Rough figures, taken from calculations and perturbed at random.

If approximate HSE is used for a Mo–Hf defect pair (Mo_In–Hf_In) in bixbyite In₂O₃, the resulting complex binding energy for neutral pair from neutral constituents (positive if bound) is -0.46 eV.
Checked the approximate HSE complex binding energy for neutral pair from neutral constituents (positive if bound) for Ga on Si's site next to a vacancy of Si in diamond cubic Si (Fd-3m) and got about 1.91 eV.
For the complex binding energy for neutral pair from neutral constituents (positive if bound) for a Se–P defect pair (Se_S–P_S) in 2H-MoS₂ (remark: P_S–Se_S(-1) has its parts in two layers), the approximate HSE value is about 0.48 eV.
Within approximate HSE, the complex binding energy for neutral pair from neutral constituents (positive if bound) for a N–Ga defect pair (N_O–Ga_Al) in α-Al₂O₃ comes to 0.6 eV.
For a Sr–Al defect pair (Sr_Zr–Al_Zr) in monoclinic O₂Zr (P2₁/c) (remark: the host may rearrange around Al_Zr–Sr_Zr(0); the host may rearrange around Sr_Zr(0)), approximate HSE gives the complex binding energy for neutral pair from neutral constituents (positive if bound) as 1.59 eV.
The table lists the approximate HSE complex binding energy for neutral pair from neutral constituents (positive if bound) for a F–C defect pair (Fᵢ–C_O) in m-O₂Zr (remark: C_O–F_i(0) can rearrange into a lower defect; the host may rearrange around C_O–F_i(0); C_O–F_i can rearrange into a lower defect; the host may rearrange around F_i(0); F_i can rearrange into a lower defect) as 4.01 eV.
Approximate HSE puts the complex binding energy for neutral pair from neutral constituents (positive if bound) for a F–Ca defect pair (F_N–Ca_Ga) in GaN at 3.57 eV.
For a H–Cl defect pair (Hᵢ–Cl_O) in sapphire (Al₂O₃), the approximate HSE complex binding energy for neutral pair from neutral constituents (positive if bound) is 4.59 eV.
Modelling a Ti–P defect pair (Ti_Si–P_C) in 4H-CSi (P6₃mc) with approximate HSE, one finds that the complex binding energy for neutral pair from neutral constituents (positive if bound) is about 1.3 eV.
For a H–Cl defect pair (Hᵢ–Cl_C) in 4H-CSi (P6₃mc), we find the approximate HSE complex binding energy for neutral pair from neutral constituents (positive if bound) to be about 3.02 eV.
